YYbSe3 (space group Cmcm) by ML-r2SCAN+rVV10 => elastic constant (C12) 44 GPa
YMg2Au4 (space group Pbcn) by ML-r2SCAN => elastic constant (C12) 78 GPa
Zr4Cr9Se8S8 (space group P4) by ML-r2SCAN+rVV10 => elastic constant (C12) 39 GPa
SrRu4Ga12 (space group Im-3) by ML-r2SCAN => elastic constant (C12) 84 GPa
IrNi$_{3}$ (space group Imm2) by ML-r2SCAN => elastic constant (C12) 168 GPa
ZrTa10VSb4 (space group P-6m2) by ML-r2SCAN => elastic constant (C12) 142 GPa
Ac3Ga2Ge2 (space group C2/m) by ML-r2SCAN => elastic constant (C12) 36 GPa
FeMg$_{2}$SbN$_{4}$ (space group Pmn2$_{1}$) by ML-r2SCAN => elastic constant (C12) 101 GPa
GdPS (space group Pnma) by ML-r2SCAN => elastic constant (C12) 33 GPa
Au$_{2}$TiSc$_{3}$ (space group P4/mmm) by ML-r2SCAN => elastic constant (C12) 71 GPa
AuNiBaP (space group P4/nmm) by ML-r2SCAN => elastic constant (C12) 46 GPa
Co$_{4}$CeP$_{12}$ (space group Im$\bar{3}$) by ML-r2SCAN => elastic constant (C12) 75 GPa
Sr2Ca2Sb4Pd3Ru (space group P-3m1) by ML-r2SCAN => elastic constant (C12) 62 GPa
Ir$_{3}$Sb$_{2}$Te$_{6}$ (space group R$\bar{3}$) by ML-r2SCAN => elastic constant (C12) 54 GPa
RuSO (space group P2$_{1}$/c) by ML-r2SCAN => elastic constant (C12) 120 GPa
Sn$_{2}$Pd$_{6}$Sc (space group C2/m) by ML-r2SCAN => elastic constant (C12) 129 GPa
ZnAl$_{2}$MgY$_{4}$ (space group R$\bar{3}$m) by ML-r2SCAN => elastic constant (C12) 36 GPa
Y4Ge2C (space group C2/m) by ML-r2SCAN => elastic constant (C12) 44 GPa
C$_{4}$H$_{14}$Cl$_{2}$NO$_{8}$Nd (space group P2$_{1}$) by ML-r2SCAN+rVV10 => elastic constant (C12) 22 GPa
Al$_{2}$PtCo$_{3}$La$_{3}$ (space group P$\bar{6}$2m) by ML-r2SCAN => elastic constant (C12) 55 GPa
ErGeAl (space group Pnma) by ML-r2SCAN => elastic constant (C12) 59 GPa
Y2Al3Si (space group Pmm2) by ML-r2SCAN => elastic constant (C12) 46 GPa
Y4MgCo (space group F-43m) by ML-r2SCAN => elastic constant (C12) 34 GPa
TiMnCoGe (space group F-43m) by ML-r2SCAN => elastic constant (C12) 137 GPa
Sr$_{4}$BiSb$_{3}$Pd$_{4}$ (space group Pc) by ML-r2SCAN => elastic constant (C12) 43 GPa
BaRaSr2Si2Se8 (space group I41md) by ML-r2SCAN+rVV10 => elastic constant (C12) 20 GPa
Al$_{8}$Si$_{3}$OS$_{3}$ (space group R$\bar{3}$m) by ML-r2SCAN => elastic constant (C12) 47 GPa
NbTa$_{7}$ (space group I4/mmm) by ML-r2SCAN => elastic constant (C12) 157 GPa
LiAsF$_{6}$ (space group Fm$\bar{3}$m) by ML-r2SCAN => elastic constant (C12) 16 GPa
Ho2Ta3Ga5 (space group Ibam) by ML-r2SCAN => elastic constant (C12) 95 GPa
SnGa$_{5}$Mg$_{6}$ (space group Cmmm) by ML-r2SCAN => elastic constant (C12) 34 GPa
CaBa$_{5}$S$_{6}$ (space group C2/m) by ML-r2SCAN+rVV10 => elastic constant (C12) 28 GPa